Q: What does ML-r²SCAN give for glassy Si25.1Ti12.3O38.2N24.4 (remark: a learned potential made the glass)?
A: The estimated Eg (with band tails) is 1.92 eV.

Q: What does ML-r²SCAN with HSE06 band edges give for the La2Sn5/AlGaN2(0001) contact (remark: this method failed a lab check)?
A: The electron Schottky barrier is 1.51 eV.

Q: What does ML-r²SCAN and r²SCAN+rVV10 give for RbHg5Cl11 (C2/m)?
A: The total (electronic + ionic) dielectric constant is 11.5.

Task: estimate the ML model of a learned potential result for glassy Si25.7Mg8.7Ti1.8O63.8.
Answer: mass density (ρ) 2.37 g/cm^3